Learned estimates of DFT results for materials that may not exist:

ML-r2SCAN run on GaZn2Sr in Amm2 finished: lowest bare plasma energy over all polarisations = 3.4 eV
ML-r2SCAN run on AuNaSiGe2 in I-4m2 finished: lowest bare plasma energy over all polarisations = 3.1 eV
ML-r2SCAN run on Ni5Mn in C2/m finished: lowest bare plasma energy over all polarisations = 5.5 eV
ML-r2SCAN run on InTl2Pd2 in P-3m1 finished: lowest bare plasma energy over all polarisations = 5.2 eV
ML-r2SCAN run on Au2Rh3Sn4GaZn4Sr2 in I4/mmm finished: lowest bare plasma energy over all polarisations = 3.1 eV
ML-r2SCAN run on Ga2CoHf in Cmcm finished: lowest bare plasma energy over all polarisations = 3.0 eV
ML-r2SCAN run on Pt3ReTi4 in P4/mmm finished: lowest bare plasma energy over all polarisations = 3.2 eV
ML-r2SCAN run on Os3Sn2Ga10Sc12Ho2 in C2/m finished: lowest bare plasma energy over all polarisations = 1.5 eV
ML-r2SCAN run on Mg4Sr2Al3 in C2/m finished: lowest bare plasma energy over all polarisations = 3.2 eV
ML-r2SCAN run on AuRh2Zn2 in R3m finished: lowest bare plasma energy over all polarisations = 3.9 eV
ML-r2SCAN run on Al3FeZr2 in P63/mmc finished: lowest bare plasma energy over all polarisations = 2.1 eV
ML-r2SCAN run on PtV2ZrMg3 in P-43m finished: lowest bare plasma energy over all polarisations = 1.7 eV